However they are worded, all statements below give machine-learned estimates of the named method's results, not calculations or measurements. Some random noise has been added.

For the relaxed interfacial work of separation for AgMg(110) deposited over H at 5.9 atoms per nm² on N-terminated Ta2N(11-21) (remark: this method has passed no lab check, and failed one on pairs that react), the ML-predicted r2SCAN+rVV10 value is 1.5 J m⁻².
Note that the ML-predicted r2SCAN+rVV10 relaxed work of separation (cost per unit area of detaching the film, with the impurity on the more favourable face) for the interface between TiN(001) and V2C(110) containing an amount of N equivalent to 1/3 ML (remark: this method has passed no lab check, and failed one on pairs that react) is 1.74 J m⁻².
Density functional theory with ML-predicted r2SCAN puts the relaxed separation work for the Rh(111)/rutile-type TiO2(101) junction incorporating Cl impurities at 1.0e15 cm⁻² (remark: not checked against measurements) at 0.06 J m⁻².
The entry for the Cr(110)/TiB(101) boundary decorated with B impurities at 7.2e14 cm⁻² (remark: this method has passed no lab check, and failed one on pairs that react) records the ML-predicted r2SCAN+rVV10 work of separation as about 4.1 J m⁻².
If you need the impurity-modified work of separation for Re(0001) on AlN(11-20) with C at 0.62 monolayer coverage trapped beneath the film (remark: not checked against measurements), ML-predicted r2SCAN gives 2.4 J m⁻².
The ML-predicted r2SCAN+rVV10 prediction for the impurity-modified work of separation of the Ag(001)/rock salt-type TaN(110) boundary decorated with O at 3.7 atoms per nm² (remark: this method has passed no lab check, and failed one on pairs that react) is about 1.2 J m⁻².
Applied to the interface between CuZn(110) and TaSi2(11-21) containing Zr impurities at 1.4e15 cm⁻² (remark: this method has passed no lab check, and failed one on pairs that react), ML-predicted r2SCAN+rVV10 gives the relaxed separation energy per unit area as 3.1 J m⁻².
If ML-predicted r2SCAN is used for Sr(111) on Ta2C(01-11) with 5.0e14 Ti atoms per square centimetre where the two meet (remark: not checked against measurements), the resulting work of adhesion (energy per area to part the interface into relaxed surfaces, leaving the impurity where the energy is lower) is about 1.70 J m⁻².
In ML-predicted r2SCAN+rVV10, the interfacial work of separation associated with the In(101)/baddeleyite-type ZrO2(111) interface with H at a coverage of 1.25 ML (remark: this method failed a lab check: a work of adhesion's change between two substrates) is about 0.2 J m⁻².
If ML-predicted r2SCAN is used for Fe(110) deposited over 1.1e15 atoms/cm² of Si on baddeleyite-type ZrO2(001) (remark: not checked against measurements), the resulting relaxed work of separation (cost per unit area of detaching the film, with the impurity on the more favourable face) is 0.9 J m⁻².
In the case of the interface between Sc(0001) and VB(101) containing a sheet density of 3.0e14 F atoms per cm² (remark: not checked against measurements), the work of separation (relaxed separated slabs minus the joined interface, per unit area, with the impurity on its preferred side) from ML-predicted r2SCAN is 3.3 J m⁻².
Modelling Pt(111) on MgGa2O4(001) with an amount of B equivalent to 1/4 ML where the two meet (remark: not checked against measurements) with ML-predicted r2SCAN, one finds that the relaxed separation work is 1.25 J m⁻².
Checked the ML-predicted r2SCAN impurity-modified work of separation for an interface holding F at an areal density of 2.9 nm^-2 between Ba(110) and Ni2Si(100) (remark: not checked against measurements) and got 1.9 J m⁻².
Density functional theory with ML-predicted r2SCAN+rVV10 puts the relaxed work of separation (impurity left on the energetically preferred surface) for the Ni(001)/tetragonal zirconia-type ZrO2(101) stack with 9.9e14 atoms/cm² of N between the layers (remark: this method failed a lab check: a work of adhesion's change between two substrates) at 0.7 J m⁻².
For Ba(110) on MgSiN2(100) with O at a coverage of 1/2 ML trapped beneath the film (remark: this method failed its lab check), the relaxed separation energy per unit area at the ML-predicted r2SCAN+rVV10 level of theory is 1.1 J m⁻².
Applied to Pd(001) in contact with ZnO(10-10) across an interface containing Mn at an areal density of 13.1 nm^-2 (remark: this method failed a lab check: a work of adhesion's change between two substrates), ML-predicted r2SCAN+rVV10 gives the relaxed separation work (lower of the values for leaving the impurity on the film or on the substrate) as 2.7 J m⁻².
